- FeOsIrGe [F-43m]: ML-r²SCAN bulk modulus 266 GPa
- BiC [R-3m]: ML-r²SCAN bulk modulus 44.3 GPa
- La5GeSb4 [C2]: ML-r2SCAN+rVV10 bulk modulus 57 GPa
- MnPdSb [F-43m]: ML-r²SCAN bulk modulus 103 GPa
- HoIrBe3 [I4mm]: ML-r²SCAN bulk modulus 116 GPa
- InZrSn2 [P4/mmm]: ML-r²SCAN bulk modulus 78 GPa
- Y6ThSe8 [Fm-3m]: ML-r²SCAN bulk modulus 75 GPa
- Y8Si2Ti [P2/c]: ML-r²SCAN bulk modulus 53 GPa
- AgSn5 [Cmmm]: ML-r²SCAN bulk modulus 54 GPa
- Ba3Ti2Cu28O20 [P222_1]: ML-r2SCAN+U bulk modulus 78 GPa
- RuPdSb6 [C2/m]: ML-GGA-PBEsol bulk modulus 93 GPa
- TlAl31O48 [Cm]: ML-r²SCAN bulk modulus 228 GPa
- Hf2TaTi2AlV2 [Cmcm]: ML-r²SCAN bulk modulus 117 GPa
- La2MgNbO6 [C2/m]: ML-r²SCAN bulk modulus 156 GPa
- W2Re3C5 [P-6m2]: ML-r²SCAN bulk modulus 367 GPa
- La2VO5 [C2/c]: ML-r2SCAN+U bulk modulus 90 GPa
- TiVMo2Ir [Pm]: ML-r²SCAN bulk modulus 251 GPa
- Sc6Bi9TePt2O4 [R-3m]: ML-r2SCAN+rVV10 bulk modulus 62 GPa
- Hg2YGa2AlS8 [C2]: ML-r²SCAN bulk modulus 48.0 GPa
- Cu2MgP2S6 [C2/c]: ML-r²SCAN bulk modulus 37.3 GPa
- Zn4Mo5N7 [P4/nmm]: ML-GGA-PBEsol bulk modulus 254 GPa
- Zr2CoB6 [Pbam]: ML-r²SCAN bulk modulus 245 GPa
- SnAuSe2 [Pnma]: ML-r²SCAN bulk modulus 27.0 GPa
- Mg12Pd3MoS16 [R3m]: ML-r2SCAN+rVV10 bulk modulus 76 GPa